Learned estimates of DFT results:

Q: What does ML-r2SCAN give for tetragonal LaHf5Rh4 in P4/mmm?
A: The reflectance (λ = 650 nm) is 55.9 %.

Q: What does ML-r2SCAN give for monoclinic Pd2AuHf6 in C2/m?
A: The reflectance (λ = 650 nm) is 57.0 %.

Q: What does ML-r2SCAN give for orthorhombic SrPdZn2Sn in Imm2?
A: The reflectance (λ = 650 nm) is 66.2 %.

Task: estimate the ML-r2SCAN+rVV10 result for rhombohedral Si2Sr3P2Te4 in R-3m.
Answer: reflectance (λ = 650 nm) 28.7 %